Surrogate-model predictions

the tetragonal SrHCl(001)/rhombohedral KTbS2(0001) interface was studied in ML-estimated r2SCAN+rVV10, where its ideal work of separation equals 0.14 J m⁻².
the cubic HoTl(111)/rhombohedral Th3N4(0001) interface was studied in ML-estimated r2SCAN+rVV10 (remark: this method failed a lab check: work of separation), where its ideal work of separation equals 1.59 J m⁻².
R-3m Ba3Nb2O8(01-12) on R-3m NaHoS2(10-14) was studied in ML-estimated r2SCAN+rVV10, where its ideal work of separation equals 0.8 J m⁻².
Within ML-estimated r2SCAN+rVV10, the cubic Cu(111)/tetragonal HfO2(001) interface (remark: this method failed a lab check: work of separation) is found to have an ideal work of separation of 0.87 J m⁻².
Within ML-estimated r2SCAN+rVV10, the trigonal Ta2N(10-10)/orthorhombic Pd3B(001) interface is found to have an ideal work of separation of 3.67 J m⁻².
Within ML-estimated r2SCAN+rVV10, P63/mmc Ru(0001) on Pm-3m PrB6(111) is found to have an ideal work of separation of 3.16 J m⁻².
Within ML-estimated r2SCAN+rVV10, the hexagonal HfB2(10-11)/cubic CuCl(110) interface (remark: this method failed a lab check: work of separation) is found to have an ideal work of separation of 1.68 J m⁻².
Within ML-estimated r2SCAN+rVV10, the orthorhombic SrNbO3(010)/cubic Cu3TaSe4(100) interface (remark: this method failed a lab check: work of separation) is found to have an ideal work of separation of 1.51 J m⁻².
Within ML-estimated r2SCAN+rVV10, the hexagonal Mg(0001)/cubic HoS(100) interface is found to have an ideal work of separation of 0.92 J m⁻².
the tetragonal Ta2Si(101)/monoclinic CuAl(001) interface was studied in ML-estimated r2SCAN+rVV10, where its ideal work of separation equals 3.54 J m⁻².
the BeO(10−10)/Cd(0001) interface was studied in ML-estimated r2SCAN+rVV10 (remark: this method failed a lab check: a work of adhesion's change between two substrates), where its ideal work of separation equals 0.39 J m⁻².
the tetragonal Ag2ZnSnS4(103)/cubic Ge(110) interface was studied in ML-estimated r2SCAN+rVV10, where its ideal work of separation equals 1.33 J m⁻².
the hexagonal MgB2(10-10)/monoclinic MoTe2(001) interface was studied in ML-estimated r2SCAN+rVV10, where its ideal work of separation equals 1.33 J m⁻².
Within ML-estimated r2SCAN+rVV10, the cubic HfRu(100)/tetragonal BaNb7O9(001) interface is found to have an ideal work of separation of 2.47 J m⁻².
the Si2N2O(010)/CuPd(110) interface was studied in ML-estimated r2SCAN+rVV10 (remark: this method failed its lab check), where its ideal work of separation equals 2.04 J m⁻².
Within ML-estimated r2SCAN+rVV10, the trigonal HfTe2(0001)/trigonal CaMg2Sb2(0001) interface (remark: this method failed a lab check: work of separation) is found to have an ideal work of separation of 0.41 J m⁻².
the Pd-terminated PdCoO2(0001)/CoAl(110) interface was studied in ML-estimated r2SCAN+rVV10 (remark: this method has passed no lab check, and failed one on pairs that react), where its ideal work of separation equals 5.02 J m⁻².
Within ML-estimated r2SCAN+rVV10, the cubic V(110)/cubic HfRu(110) interface is found to have an ideal work of separation of 4.66 J m⁻².
the hexagonal Mo2GaC(0001)/hexagonal Nb5N6(10-10) interface was studied in ML-estimated r2SCAN+rVV10, where its ideal work of separation equals 4.52 J m⁻².
Within ML-estimated r2SCAN+rVV10, the tetragonal Mo2N(101)/tetragonal TaNi2(112) interface is found to have an ideal work of separation of 5.71 J m⁻².
the orthorhombic Ga(111)/cubic Au(110) interface was studied in ML-estimated r2SCAN+rVV10, where its ideal work of separation equals 2.2 J m⁻².
Within ML-estimated r2SCAN+rVV10, the orthorhombic ZrGeTe4(010)/orthorhombic BaCu2Se2(100) interface is found to have an ideal work of separation of 0.7 J m⁻².
the orthorhombic Ba2ZnSb2(010)/cubic C(100) interface was studied in ML-estimated r2SCAN+rVV10, where its ideal work of separation equals 0.9 J m⁻².
the hexagonal Ho(0001)/trigonal Li2CeP2(0001) interface was studied in ML-estimated r2SCAN+rVV10 (remark: this method failed a lab check: work of separation), where its ideal work of separation equals 1.71 J m⁻².
Within ML-estimated r2SCAN+rVV10, the TiAl-terminated Ti3AlC(001)/CuPd(110) interface (remark: this method has passed no lab check, and failed one on pairs that react) is found to have an ideal work of separation of 3.78 J m⁻².
Within ML-estimated r2SCAN+rVV10, the tetragonal CuAlS2(110)/rhombohedral NaInS2(10-14) interface is found to have an ideal work of separation of 0.67 J m⁻².
the cubic ScPd3(110)/tetragonal ZnGeAs2(110) interface was studied in ML-estimated r2SCAN+rVV10 (remark: this method failed a lab check: work of separation), where its ideal work of separation equals 2.48 J m⁻².
Within ML-estimated r2SCAN+rVV10, the ReO3(110)/Sb(0001) interface (remark: this method has passed no lab check, and failed one on pairs that react) is found to have an ideal work of separation of 0.33 J m⁻².
the tetragonal Nb5Te4(100)/cubic YB6(111) interface was studied in ML-estimated r2SCAN+rVV10, where its ideal work of separation equals 0.4 J m⁻².
the cubic CoAl(110)/orthorhombic CrB(021) interface was studied in ML-estimated r2SCAN+rVV10, where its ideal work of separation equals 4.94 J m⁻².
the orthorhombic PtSi(100)/monoclinic Al2O3(100) interface was studied in ML-estimated r2SCAN+rVV10 (remark: this method failed a lab check: work of separation), where its ideal work of separation equals 0.61 J m⁻².
F-43m CdTe(110) on R-3m RbLaO2(10-14) was studied in ML-estimated r2SCAN+rVV10, where its ideal work of separation equals 0.48 J m⁻².